# Output of a DFT surrogate

At the ML-r²SCAN+rVV10 level, orthorhombic RbDyHgTe3 (space group Cmcm, orthorhombic) (absolute temperature 300 K) shows a frequency ω at which the normalized cumulative κL reaches 50% of 25.0 cm^-1.
At the ML-r²SCAN+rVV10 level, Y2ScI9 (space group R3) (at 300 K) shows a frequency ω at which the normalized cumulative κL reaches 50% of 18.7 cm^-1.
At the ML-r2SCAN meta-GGA level, monoclinic SrSn(AsO4)2 (space group C2/c, monoclinic) (absolute temperature 300 K) shows a frequency ω at which the normalized cumulative κL reaches 50% of 52.2 cm^-1.
At the ML-r2SCAN meta-GGA level, Li4SnS4 (space group P-421c) (at 300 K) shows a frequency ω at which the normalized cumulative κL reaches 50% of 44.1 cm^-1.